{"formula": "InMg/a-ZrO₂", "xc": "ML-DFT-r2SCAN", "remark": "a learned potential made the glass; this method failed a lab check", "effective work function [eV]": 3.54}
{"formula": "monoclinic NbAs₂(101̄) on top of α-AlAsO₄(0001)", "xc": "ML-r2SCAN+rVV10 with HSE06 band edges", "remark": "this method failed a lab check", "electron barrier [eV]": 2.00}
{"formula": "β-Al₀.₅In₀.₂₅Ga₁.₂₅O₃/β-In₀.₂₅Al₀.₇₅GaO₃ heterojunction on β-Ga₂O₃(010)", "xc": "an ML model of a dielectric-dependent hybrid+SOC", "remark": "this method failed a lab check", "hole barrier from the first layer into the second [eV]": 0.08}
{"formula": "CuAl contact on α-Ga₂O₃(0001)", "xc": "ML-DFT-r2SCAN", "interface energy [J/m²]": -3.03}
{"formula": "bilayer VSe₂Br₂", "xc": "ML-r2SCAN+rVV10", "remark": "this method failed a lab check", "work of separation [J/m²]": 0.229}
{"formula": "iron-tantalum-boron metallic glass (76 at.% Fe, 12 at.% Ta and 12 at.% B)", "xc": "ML-DFT-r2SCAN", "remark": "a learned potential made the glass", "formation energy [eV/atom]": 0.08}
{"formula": "Zn(0001) deposited on MgCO₃(101̄4)", "xc": "ML-r2SCAN+rVV10 with HSE06 band edges", "electron barrier [eV]": 2.54}
{"formula": "BP (boron phosphide)", "sg": "F4̄3m, No. 216", "case": "interstitial B (Bᵢ) diffusion, ion charge: 3, path: the easiest", "xc": "ML-r2SCAN+rVV10 on a learned potential's paths", "migration barrier [eV]": 0.93}
{"formula": "SrSe", "sg": "Fm-3m", "case": "(100) surface, from the bulk band edges", "xc": "ML-DFT-HSE06", "ionization energy [eV]": 5.05}
{"formula": "CuFeF₅", "sg": "C2/c, No. 15", "case": "(100) slab", "xc": "ML-r2SCAN+U", "ionization energy [eV]": 8.55}
{"formula": "C2/m Nb2Se(100) on Cc Cu2GeSe3(010)", "xc": "ML-r2SCAN+rVV10 with HSE06 band edges", "remark": "this method failed a lab check", "electron barrier [eV]": 0.01}
{"formula": "AgSGaRh", "sg": "Pmm2, No. 25", "xc": "ML-DFT-r2SCAN", "plasma frequency [eV]": 3.86}